Machine-learning estimates for real and hypothetical materials (not first-principles results):

According to ML-r²SCAN+rVV10, two-layer BiAsSe4 (remark: this method failed a lab check) has a reversible work of separation per unit interface area of 0.270 J/m².
At the ML-r²SCAN+rVV10 level, two-layer CaHBr (remark: this method failed a lab check) shows a reversible work of separation per unit interface area of 0.278 J/m².